Surrogate-model predictions

4H-silicon carbide, complex of Pd incorporated on the Si sublattice and a C monovacancy
functional: ML-DFT-HSE06
binding energy (positive if they attract) (Pd_Si(-1) + v_C(+1) → Pd_Si–v_C(0)): 3.21 eV

α-quartz SiO2 (space group P3221), As on Si's site next to Hf on Si's site
functional: estimated DFT-HSE06
binding energy (positive if they attract) (As_Si(-1) + Hf_Si(0) → As_Si–Hf_Si(-1)): 0.81 eV

β-gallium(III) oxide (space group No. 12), complex of P incorporated on the Ga sublattice and Se incorporated on the O sublattice
functional: ML-predicted DFT-HSE06
binding energy (positive if they attract) (Fermi level at the conduction band's bottom): 0.46 eV

alpha-aluminum oxide (space group No. 167), complex of Ga incorporated on the O sublattice and a Li interstitial
functional: ML-estimated DFT-HSE06
binding energy (positive if they attract) (Ga_O(+1) + Li_i(+1) → Ga_O–Li_i(+2)): 0.12 eV

cubic yttria (space group No. 206), complex of Si incorporated on the Y sublattice and Ti incorporated on the Y sublattice
functional: ML-predicted DFT-HSE06
binding energy (positive if they attract) (Fermi level at mid-gap): 0.5 eV

diamond cubic Si (space group Fd-3m), Ga on Si's site next to Mg on Si's site
functional: estimated DFT-HSE06
binding energy (positive if they attract) (Ga_Si(-1) + Mg_Si(+1) → Ga_Si–Mg_Si(0)): 1.26 eV

monoclinic HfO2 (space group P21/c), interstitial Cr next to interstitial Ni
functional: ML-DFT-HSE06
binding energy (positive if they attract) (Cr_i(-1) + Ni_i(0) → Cr_i–Ni_i(-1)): 0.62 eV

bixbyite In2O3 (space group Ia-3), Ca on In's site next to interstitial K
functional: estimated DFT-HSE06
binding energy (positive if they attract) (Ca_In(-1) + K_i(+1) → Ca_In–K_i(0)): 0.59 eV

wurtzite gallium(III) nitride, complex of F incorporated on the N sublattice and a Fe interstitial
functional: estimated DFT-HSE06
binding energy (positive if they attract) (F_N(0) + Fe_i(0) → F_N–Fe_i(0)): 0.89 eV

ordered Hf0.5Zr0.5O2 (space group No. 7), complex of Ba incorporated on the Hf sublattice and Mg incorporated on the Hf sublattice, chemically ordered alloy
functional: ML-predicted DFT-HSE06
binding energy (positive if they attract) (Ba_Hf(0) + Mg_Hf(0) → Ba_Hf–Mg_Hf(0)): 1.82 eV

monoclinic ZrO2 (space group P21/c), Al on Zr's site next to Zn on Zr's site
functional: ML-DFT-HSE06
binding energy (positive if they attract) (Al_Zr(+1) + Zn_Zr(+1) → Al_Zr–Zn_Zr(+2)): 1.01 eV

2H-tungsten disulphide (space group No. 194), complex of Ni incorporated on the W sublattice and Ni incorporated on the W sublattice
functional: estimated DFT-HSE06
binding energy (positive if they attract) (Ni_W(-1) + Ni_W(-1) → Ni_W–Ni_W(-2)): -0.01 eV

wurtzite ZnO (space group P63mc), vacancy of Zn next to interstitial Co
functional: ML-DFT-HSE06
binding energy (positive if they attract) (between neutral defects): 5.77 eV

α-quartz germania (space group No. 152), complex of Sb incorporated on the Ge sublattice and Ta incorporated on the Ge sublattice
functional: surrogate DFT-HSE06
binding energy (positive if they attract) (between neutral defects): 0.65 eV

wurtzite aluminum nitride (space group No. 186), complex of Se incorporated on the N sublattice and the Al self-interstitial
functional: ML-predicted DFT-HSE06
binding energy (positive if they attract) (Se_N(+1) + Al_i(+1) → Se_N–Al_i(+2)): -0.26 eV